Rough figures, taken from calculations and perturbed at random.

The band offset CBM(film) − CBM(substrate) that approximate r2SCAN+rVV10 with HSE06 band edges assigns to Fm-3m SrSe(100) on P21/c La2SiO5(010) is about -0.85 eV.
Approximate r2SCAN+rVV10 with HSE06 band edges | Ibam SiS2(100) on P42/mnm MgF2(101) | band offset CBM(film) − CBM(substrate) | about -3.1 eV
Here the band offset CBM(film) − CBM(substrate) for BaAl<sub>2</sub>O<sub>4</sub>(0001) on an AlGaN<sub>2</sub>(010) [wurtzite (10-10)] substrate is given by approximate r2SCAN+rVV10 with HSE06 band edges as about -0.06 eV.
System: Fm-3m CaF2(111) on I41/amd YPO4(100); functional: approximate r2SCAN+rVV10 with HSE06 band edges; band offset CBM(film) − CBM(substrate): about 0.80 eV.
For the band offset CBM(film) − CBM(substrate) for Fm-3m CdO(100) on P-6m2 InSe(0001), the approximate r2SCAN+rVV10 with HSE06 band edges value is about -0.35 eV.
